Estimates, from a fitted model

For each compound: ML-estimated highest zone-center phonon frequency [cm⁻¹]; ML-estimated total thermal conductivity [W/(m K)]
GeNi4As3: 296 20
La2SrPtO6: 654 2.2
Ba2Nb2O7: 857 1.3
Ce0.94Nd0.06Ni4As12: 288 5.1
RhBr3: 247 2.0
BrH4ClO4: 3065 1.0
La3Yb5O12: 620 3.2
Ca9Mg2In3Sr4As13: 284 1.1
Cu2(N3)I: 1273 1.9
La8Ni4I7: 193 1.3
Sr0.85Eu0.15Mn2As2: 244 3.2
V2Co3Te2O14: 931 2.6
Rb2PbBr6: 191 0.45
GdCr3(ScO3)4: 727 3.4
Cs2ZnGeS4: 438 1.0
VCoPHO5 [P-1]: 1969 3.7
Dy2Ga3C2: 567 15
Rb2Hg3S3O10: 1080 1.1
Sr0.04Ca0.96S: 263 11
Na2CoC2: 1611 5.2
TaSiP: 474 19
Mn2TmS6: 414 2.3
FeMoPO7 [P-1]: 1222 3.1
Pb0.4Sn0.3Pt0.1In0.2Te: 116 0.58
Ba0.1Ca0.9B6: 1262 24
CsSbCl2O8: 1060 1.1
Cs2GeBr6: 238 0.53
MnSi6H4Br2N2: 1939 3.5
Fe0.7Ga1.3O3: 750 7.4
Na0.94Cu0.06LaO2: 513 1.9
ZnC6: 1537 70
Sr2NiSO6 [I4/m]: 1021 2.9